Estimated by a model fitted to DFT

With surrogate HSE06, we obtain for the nearest-neighbour configuration of the In_Hf substitutional defect and P on the Hf sublattice in monoclinic HfO2 a binding energy for In_Hf(0) + P_Hf(+1) → In_Hf–P_Hf(+1) of 0.57 eV.